compound; method; remark; work per unit area to separate the interface into two free surfaces [J m⁻²]
Mg2Ge(111)/NaYS2(0001), fit 2; ML-r2SCAN+rVV10; this method failed a lab check; 0.67
SrGd2O4(100)/AlP(110), fit 2; ML-r2SCAN+rVV10; this method failed a lab check; 1.02
V6C5(0001)/ZrOS(100); ML-r2SCAN+rVV10; this method failed a lab check; 2.57
I41/amd YSi2(001) on Fm-3m SrS(100); ML-r2SCAN+rVV10; this method failed a lab check; 0.58
Pmc21 AlInN2(110) [wurtzite (10-10)] on P6/mmm AlB2(0001); ML-r2SCAN+rVV10; this method failed a lab check; 2.58
Sr3Ti2O7(001)/CaO(100); ML-r2SCAN+rVV10; this method failed a lab check; 0.63
Ia-3 Tm2O3(110) on I41/amd ZrSiO4(100); ML-r2SCAN+rVV10; this method failed a lab check; 1.54
PtGe2(110)/TbMg(110); ML-r2SCAN+rVV10; this method failed a lab check; 2.67
YB6(110)/La2Zr2O7(110); ML-r2SCAN+rVV10; this method failed a lab check; 1.38
HgCdTe2(100) [zincblende (110)]/ε-GaSe(0001); ML-r2SCAN+rVV10; this method failed a lab check; 0.18
Gd3NbO7(100)/ZnGeAs2(110); ML-r2SCAN+rVV10; this method failed a lab check; 1.32
Hf(0001)/Cr2AlC(0001); ML-r2SCAN+rVV10; this method failed a lab check; 5.14
Im-3m Na(100) on P63/mmc PtSb(10-11), fit 4; ML-r2SCAN+rVV10; this method failed a lab check; 1.63
P-6m2 GaSe(0001) on I-42d AgGaS2(110); ML-r2SCAN+rVV10; this method failed a lab check; 0.21
Pnma Co2Si(001) on R-3m KYS2(0001); ML-r2SCAN+rVV10; this method failed a lab check; 0.35
CuInS2(110)/PrMg(100); ML-r2SCAN+rVV10; this method failed a lab check; 2.72